Neural-network predictions for real and hypothetical materials (not simulated directly)

ScAu(OH)2 (space group Pnnm) by ML-r2SCAN+rVV10 → estimated band gap 2.1 eV
TiOsBe2 (space group I4/mmm) by ML-r²SCAN → estimated band gap 0.0 eV
SnCsS2 (space group P43212) by ML-TASK → estimated band gap 2.9 eV
Ca<sub>8</sub>SnAs<sub>4</sub> (space group R-3m, #166) by ML-r2SCAN+rVV10 → estimated band gap 0.2 eV
RbNi4As2 (space group R-3m) by ML-r²SCAN → estimated band gap 0.0 eV
C<sub>3</sub>H<sub>5</sub>KN<sub>4</sub>O<sub>3</sub>Se (space group P2<sub>1</sub>/c, #14) by ML-r2SCAN+rVV10 → estimated band gap 4.1 eV
Tl<sub>5</sub>Fe<sub>8</sub>S<sub>10</sub> (space group I4/m, #87) by ML-r²SCAN → estimated band gap 0.0 eV
MgNiZrO<sub>4</sub> (space group Imma, #74) by ML-r2SCAN+U → estimated band gap 3.5 eV
CaAg<sub>2</sub>As<sub>2</sub>O<sub>7</sub> (space group C2, #5) by ML-r²SCAN → estimated band gap 1.6 eV
KMg<sub>3</sub>C<sub>2</sub> (space group Pmmm, #47) by ML-r²SCAN → estimated band gap 0.0 eV
La<sub>3</sub>Zn<sub>2</sub>In<sub>2</sub> (space group C2/m, #12) by ML-r²SCAN → estimated band gap 0.0 eV
Ti<sub>6</sub>Al<sub>2</sub>P (space group P-62m, #189) by ML-r²SCAN → estimated band gap 0.0 eV
CaSn<sub>7</sub> (space group Fm-3m, #225) by ML-r²SCAN → estimated band gap 0.0 eV
ZrTi<sub>4</sub>Te<sub>8</sub> (space group R-3m, #166) by ML-r2SCAN+rVV10 → estimated band gap 0.0 eV
Sr2AgZn3 (space group Fmmm) by ML-r²SCAN → estimated band gap 0.0 eV
Mg<sub>2</sub>Sc<sub>2</sub>Ti<sub>5</sub>NiPt<sub>6</sub> (space group P1, #1) by ML-r²SCAN → estimated band gap 0.0 eV